Estimated by a model fitted to DFT

{"compound": "wurtzite gallium(III) nitride", "system": "F_i–Ga_i", "method": "surrogate HSE06", "remark": "shallow levels aren't counted", "(0/2+) charge transition level above the VBM [eV]": 2.57}
{"compound": "polar orthorhombic hafnia", "system": "interstitial iron diffusion, q=+3", "method": "estimated HSE06", "migration barrier [eV]": 2.98}
{"compound": "wurtzite beryllia", "system": "interstitial bromine diffusion, q=+1", "method": "ML-estimated HSE06", "migration barrier [eV]": 1.92}
{"compound": "monoclinic zirconium dioxide", "system": "vacancy-mediated calcium diffusion on the zirconium sublattice, q=-6", "method": "ML-estimated HSE06", "migration barrier [eV]": 2.5}
{"compound": "zirconium orthosilicate", "space_group": "I4_1/amd, no. 141", "system": "Mg_Si–Mn_i", "method": "ML-predicted HSE06", "Eb (positive = bound) for (Mg_Si–Mn_i)^1- formed from Mg_Si^2- + Mn_i^1+ [eV]": 1.42}
{"compound": "cubic indium(III) oxide", "system": "Mo_In–Ti_In", "method": "ML-estimated HSE06", "remark": "shallow levels aren't counted", "(3+/4+) charge transition level below the CBM [eV]": 1.2}
{"compound": "HfZrO4", "space_group": "Pc", "system": "S on O's site next to interstitial C, an ordered alloy", "method": "ML-predicted HSE06", "Eb (positive = bound) for (S_O–C_i)^4- formed from S_O^2- + C_i^2- [eV]": 0.5}
{"compound": "monoclinic gallium(III) oxide", "system": "Ca_Ga–Mn_Ga", "method": "ML-HSE06", "remark": "shallow levels aren't counted", "(1+/2+) charge transition level above the VBM [eV]": 0.16}
{"compound": "h-boron nitride", "system": "Si_N–Ti_B", "method": "ML-estimated HSE06", "Eb (positive = bound) for (Si_N–Ti_B)^4+ formed from Si_N^2+ + Ti_B^1+ + h⁺ [eV]": 0.32}
{"compound": "anatase TiO2", "space_group": "I41/amd", "system": "Hf on Ti's site next to interstitial F", "method": "estimated HSE06", "Eb (positive = bound) for (Hf_Ti–F_i)^0 formed from Hf_Ti^0 + F_i^0 [eV]": 0.06}
{"compound": "disilicon dinitride oxide", "space_group": "Cmc2_1, no. 36", "system": "lithium at the silicon position neighboring a vanadium interstitial defect", "method": "ML-HSE06", "Eb (positive = bound) for (Li_Si–vanadium_i)^1- formed from Li_Si^2- + vanadium_i^1+ [eV]": 3.64}
{"compound": "3C-silicon carbide", "space_group": "F-43m, no. 216", "system": "Be_Si–Cl_C", "method": "ML-estimated HSE06", "Eb (positive = bound) for (Be_Si–Cl_C)^1- formed from Be_Si^2- + Cl_C^1+ [eV]": 3.13}
{"compound": "β-Si3N4", "space_group": "P63/m", "system": "Li on Si's site next to O on N's site", "method": "estimated HSE06", "Eb (positive = bound) for (Li_Si–O_N)^0 formed from Li_Si^1- + O_N^1+ [eV]": 2.21}
{"compound": "hafnon (hafnium orthosilicate)", "system": "Y_Hf–V_O", "method": "ML-predicted HSE06", "Eb (positive = bound) for neutral pair from neutral constituents [eV]": 3.41}
{"compound": "germanium-I", "system": "Sn_Ge–Zn_Ge", "method": "ML-HSE06", "Eb (positive = bound) for (Sn_Ge–Zn_Ge)^2- formed from Sn_Ge^0 + Zn_Ge^2- [eV]": -0.08}
{"compound": "CdTe", "space_group": "F-43m", "system": "Ge migration by the vacancy mechanism, zinc-blende, on Cd's site, paired with a vacancy of Cd, charge -2", "method": "estimated r²SCAN", "migration barrier [eV]": 1.49}